Machine-learning estimates, not calculations

half-Heusler ZrCoBi(110) covered by orthorhombic PbO(100) | ML-r2SCAN+rVV10 | interface separation energy 0.54 J m⁻²
tetragonal FePd(101) covered by tetragonal W<sub>2</sub>B(101) | ML-r2SCAN+rVV10 | interface separation energy 4.32 J m⁻²
P63/mmc PtSb(10-10) on P63/mmc Os(10-11) | ML-r2SCAN+rVV10 | interface separation energy 2.86 J m⁻²
orthorhombic RuGa<sub>2</sub>(010) covered by hexagonal MnAs(10-10) | ML-r2SCAN+rVV10 (remark: this method failed a lab check: work of separation) | interface separation energy 2 J m⁻²
CaCu5-type YCo<sub>5</sub>(0001) covered by bcc W(111) | ML-r2SCAN+rVV10 | interface separation energy 5 J m⁻²
cubic Cs<sub>2</sub>GeF<sub>6</sub>(111) covered by cuprite Cu<sub>2</sub>O(110) | ML-r2SCAN+rVV10 | interface separation energy 0.47 J m⁻²
rhombohedral SnSb<sub>2</sub>Te<sub>4</sub>(0001) covered by trigonal CaCd<sub>2</sub>As<sub>2</sub>(0001) | ML-r2SCAN+rVV10 | interface separation energy 0.5 J m⁻²
fcc Th(100) covered by cubic Fe(100) | ML-r2SCAN+rVV10 | interface separation energy 3.55 J m⁻²
orthorhombic MoO<sub>3</sub>(100) covered by cubic Nb<sub>3</sub>Sn(100) | ML-r2SCAN+rVV10 (remark: this method failed a lab check: work of separation) | interface separation energy 3.23 J m⁻²
orthorhombic CrSBr(001) covered by trigonal GeO<sub>2</sub>(10-11) | ML-r2SCAN+rVV10 | interface separation energy 0.25 J m⁻²
bcc Na(110) covered by cubic TaN(100) | ML-r2SCAN+rVV10 | interface separation energy 0.65 J m⁻²
A15 Nb<sub>3</sub>Te(111) covered by fcc Cu(111) | ML-r2SCAN+rVV10 | interface separation energy 3.31 J m⁻²